Output of a DFT surrogate for materials that may not exist (not first-principles results)

[ML-r2SCAN] amorphous Al2O3–Cr3Tc interface (remark: a learned potential made the glass): W_sep (unrelaxed) = 2.46 J m⁻²
[ML-r2SCAN] Nb3Ba on amorphous HfO2 (remark: a learned potential made the glass; this method failed a lab check): gate electrode EWF = 3.27 eV
[ML-r2SCAN] LuHTe in P63/mmc, (10-10) surface: surface formation energy = 0.65 J m⁻²
[ML-r²SCAN+rVV10] a-SiCaON (23.4 at.% Si, 17.6 at.% Ca, 48.4 at.% O and 10.6 at.% N) (remark: a learned potential made the glass): formation energy relative to the pure elements = -2.83 eV atom⁻¹
[ML-r²SCAN+rVV10] HfTiNi4O10 (010) surface in Fmm2: valence band maximum below the vacuum level = 6.42 eV
[ML-r2SCAN] K2Dy2SiW4O18 in P2_12_12, absolute temperature 300 K: isotopically pure lattice thermal conductivity = 1.18 W m⁻¹ K⁻¹
[ML-r2SCAN] amorphous Al2O3–TcTi interface (remark: a learned potential made the glass): W_sep (unrelaxed) = 3.04 J m⁻²
[ML-r2SCAN] Zr4Ba3Pb2C6 in P-3m1: estimated energy band gap = 0.00 eV